AlCu₃C₂ (P2₁/c) was studied in ML-r2SCAN, where its E_form equals 0.07 eV/atom. the La₀.₅Bi₀.₅LuO₃–lanthanum scandate heterointerface, (001) orientation, at the in-plane lattice constant of Ba₀.₅Pb₀.₅TiO₃ was studied in an ML model of a dielectric-dependent hybrid+SOC (remark: this method failed a lab check), where its CBM of LaScO₃ relative to La₀.₅Bi₀.₅LuO₃ equals 1.41 eV.